Machine-learned estimates follow: all values approximate what the named method would give, and none is a calculation or measurement. Some random noise has been added.

We consider In(101) on molybdenum disilicide-type WSi2(001) with S at a dose of 4.9e14 cm^-2 trapped beneath the film (remark: not checked against measurements), for which the ML-predicted r2SCAN relaxed work of separation (impurity left on the energetically preferred surface) is 0.8 J/m2.
Entry for the Al(111)-on-B-ended TaB2(0001) (aluminium diboride structure) interface carrying 1.7 atoms/nm² of F (remark: not checked against measurements): ML-predicted r2SCAN relaxed interfacial work of separation = 1.5 J/m².
For the Pd(111)/MgAl2O4(001) (spinel structure) interface after the addition of 3.8e14 atoms/cm² of N (remark: this method failed a lab check: a work of adhesion's change between two substrates), ML-predicted r2SCAN+rVV10 gives the impurity-modified work of separation as 0.8 J/m2.
Modelling the interface between Ni(001) and N-ended TaN(11-21) (ε-TaN structure) containing an amount of O equivalent to 2/3 ML (remark: not checked against measurements) with ML-predicted r2SCAN, one finds that the relaxed separation energy per unit area is 0.78 J/m2.
The ML-predicted r2SCAN result for the relaxed separation work (lower of the values for leaving the impurity on the film or on the substrate) of La2O3(0001) (A-type sesquioxide structure) covered first with 6.4e14 atoms/cm² of H and then with Au(111) (remark: not checked against measurements) is about 0.5 J/m².
